Estimates from a network trained on simulations for known or invented materials:

[ML-r2SCAN+rVV10] hexagonal Nb4AlC3 (0001) with a γ′-Cu3Al (001) overlayer: contact potential = 0.21 eV
[ML-r2SCAN+rVV10] hexagonal V2AlC (0001) with a tetragonal V8N (100) overlayer: contact potential = 0.05 eV
[ML-r2SCAN+rVV10] fcc Al (111) with a bcc Li (100) overlayer: contact potential = -1.07 eV
[ML-r2SCAN+rVV10] β-Mn-type Mo3Al2C (100) with a tetragonal Ta2Ni (211) overlayer: contact potential = 0.11 eV
[ML-r2SCAN+rVV10] antifluorite Ir2P (110) with a δ-NbN (100) overlayer: contact potential = -2.09 eV
[ML-r2SCAN+rVV10] trigonal Ag2F (10-10) with a fcc Au (111) overlayer: contact potential = 0.31 eV
[ML-r2SCAN+rVV10] P6/mmm YGa2(0001) on Fm-3m Al(100), fit 2: contact potential = -0.57 eV
[ML-r2SCAN+rVV10] trigonal HfTe2 (0001) with a hexagonal HfB2 (0001) overlayer: contact potential = -0.04 eV
[ML-r2SCAN+rVV10] fcc Pd (100) with a body-centered tetragonal In (101) overlayer: contact potential = -1.17 eV
[ML-r2SCAN+rVV10] cubic LuS (100) with a tetragonal Ta2Si (211) overlayer: contact potential = 2.04 eV
[ML-r2SCAN+rVV10] P-31c Ti6O(0001) on C2/m TaAs2(20-1): contact potential = -0.45 eV
[ML-r2SCAN+rVV10] fcc Th (100) with a tetragonal Zr2Si (001) overlayer: contact potential = 0.81 eV
[ML-r2SCAN+rVV10] Pmmn Cu3Al(001) on I4/mmm WSi2(101): contact potential = -0.40 eV
[ML-r2SCAN+rVV10] hexagonal PdTe (10-10) with an AlB2-type YSi2 (10-10) overlayer: contact potential = -0.40 eV
[ML-r2SCAN+rVV10] tetragonal SrNb4O6 (001) with an α2-Ti3Al (10-10) overlayer: contact potential = 0.61 eV
[ML-r2SCAN+rVV10] rock-salt ThP (100) with an orthorhombic Ni3B (010) overlayer: contact potential = 1.85 eV